Compound & Space group & Method & Remark & Highest phonon wavenumber at q = 0 (without LO–TO splitting) [cm-1] \\
\hline
Bi2CdTe4 & R-3m & ML-r²SCAN+rVV10 & without LO-TO splitting & 145 \\
CoSnTa2O8 & C2/c & ML-r²SCAN+U & without LO-TO splitting & 849 \\
CuCoCsF6 & P42nm & ML-r²SCAN+U & without LO-TO splitting & 569 \\
Si2B3O6N & R32 & ML-DFT-r2SCAN & without LO-TO splitting & 1487 \\
SiPb3O8 & Ia-3 & ML-DFT-HSE06 & without LO-TO splitting & 778 \\
TbHgGaTiO6 & Pc & ML-r²SCANh & without LO-TO splitting & 747 \\
MgZn2Se3 & Cc & ML-DFT-r2SCAN & without LO-TO splitting & 294 \\
Zn(SbF6)2 & P-1 & ML-r²SCAN+rVV10 & without LO-TO splitting & 704 \\
Ba6Si6Ge7As8 & P-1 & ML-DFT-r2SCAN & without LO-TO splitting & 412 \\
Co5Ge16 & Pmma & ML-DFT-r2SCAN & without LO-TO splitting & 297 \\
Ba2Ca4V6O21 & P4/mmm & ML-DFT-r2SCAN & without LO-TO splitting & 977 \\
Mg23In3C & I4mm & ML-DFT-r2SCAN & without LO-TO splitting & 392 \\
HoHf2F11 & Ibam & ML-DFT-r2SCAN & without LO-TO splitting & 670 \\
ordered Hg0.5Mg0.5O & Cm & ML-r²SCAN+rVV10 & without LO-TO splitting & 634 \\
AgCr5S8 & Cm & ML-DFT-HSE06 & without LO-TO splitting & 392 \\
Cs2HfBr6 & Fm-3m & ML-r²SCAN+rVV10 & without LO-TO splitting & 207 \\
CsMnHP3O10 & C2 & ML-r²SCAN+U & without LO-TO splitting & 1486 \\
KInSnP2 & R3m & ML-r²SCANh & without LO-TO splitting & 308 \\
Cs3Na2CuF9 & P-3m1 & ML-DFT-r2SCAN & without LO-TO splitting & 477 \\
Sr2PbO4 & I4/mmm & ML-DFT-r2SCAN & without LO-TO splitting & 593 \\
Ni5Pb & Cmmm & ML-DFT-r2SCAN & without LO-TO splitting & 267 \\
BaClBr & Pnma & ML-r²SCAN+rVV10 & without LO-TO splitting & 175 \\
Li4SiNi2GeO8 & P21 & ML-r²SCANh & without LO-TO splitting & 932 \\
Eu2Ti3O9 & P21/m & ML-r²SCANh & without LO-TO splitting & 833 \\